Formula; Symmetry; System; Method; Percentage of lattice thermal conductivity from wave-like tunnelling
BaRh2O4; Fd-3m, #227; temp. 300 K; ML-r²SCAN; 5.0
Ba2Ca2MgCd4O9; C2/m, #12; temp. 300 K; ML-r²SCAN; 19.8
Cd2Ti3O8; R3m, #160; temp. 300 K; ML-r²SCAN; 26.7
CeSi3O8; P1, #1; temp. 300 K; ML-r²SCAN; 15.1